Estimates, from a fitted model

Each compound, then its ML-estimated C44 [GPa]
potassium titanium hydride K2TiH6 is 15
PCo3 is 90
Rb2AgBiCl6 [Fm-3m] is 7.9
CrGaNi2 intermetallic [Fm-3m] is 120
Mg2AlPt3 intermetallic is 65
LiCdF3 is 26
ZrTiV intermetallic [Im-3m] is 29
ErHg2B2N is 27
Ce3Cu3Ag intermetallic is 20
niobium indium sulfide NbIn3S5 is 22
FeCu0.9Mn0.1 intermetallic is 90
yttrium hafnium carbide Y0.1Hf0.9C0.93 is 170
TiZn0.57Ga2.43 is 71
Tb0.97Gd0.03 intermetallic is 22
Cd0.09Eu0.91S is 26
Ca3Sn is 24
rubidium potassium manganese fluoride Rb0.9K0.1MnF3 is 29
Fe2Si2Hg3F15 is 19
Pd0.87Zr0.13 is 90
cesium rubidium iodide Cs0.8Rb0.2I is 6.4
Ge0.9Sb0.1O2 is 42
Si3P4 is 53
Sr6Pt23 is 69
AgBr3 is 4.7
Co0.05Ni2.99Al0.88Ta0.08 intermetallic is 130
sodium lithium fluoride Na0.1Li0.9F [Fm-3m] is 49
InCl3 [R-3c] is 10
EuLu5Ag8 is 29
SiB2P5 is 62
GePt3 is 67
NaSrSF9 is 10
potassium sodium rubidium chloride K0.99Na0.01RbCl2 is 5.4